Values estimated by a neural network (not first-principles results)

crystal & theory & remark & ΔEf [eV atom⁻¹] \\
\hline
a-Si₀.₈₂La₀.₁₈O₁.₃₄₂N₀.₃₇₉ & ML-r²SCAN & a learned potential made the glass & -2.6 \\
a-Ge₁₂Ga₅Te₄₁Se₄₂ & ML-r²SCAN+D3 & a learned potential made the glass & -0.1 \\
amorphous 53Sc₂O₃–35Al₂O₃–12Y₂O₃ (mol%) & ML-r²SCAN & a learned potential made the glass & -3.4 \\
amorphous 88Al₂O₃–12Ta₂O₅ (mol%) & ML-r²SCAN & a learned potential made the glass & -3.1 \\